bismuth nickel aluminum oxide (BiNi2AlO6) in Pca21
functional: ML-r2SCAN+U
formation energy from the elements: -1.66 eV atom⁻¹

Bi2GeSe5 in P21/c
functional: ML-r2SCAN+rVV10
formation energy from the elements: -0.35 eV atom⁻¹

Sr4Mg2SnIr2N2O11 in C2/m
functional: ML-r²SCAN
formation energy from the elements: -2.03 eV atom⁻¹

ZnIn12Bi3 intermetallic in P4/mmm
functional: ML-r²SCAN
formation energy from the elements: 0.07 eV atom⁻¹